# Approximate values from a learned model for real and hypothetical materials (not first-principles results)

| formula | functional | electron barrier [eV] |
|---|---|---|
| interface between Nb(110) and La2SiO5(−101) | ML-r2SCAN+rVV10 with HSE06 band edges | 1.94 |
| interface between CoAl(110) and AlPO4(10−12) | ML-r2SCAN+rVV10 with HSE06 band edges | 2.89 |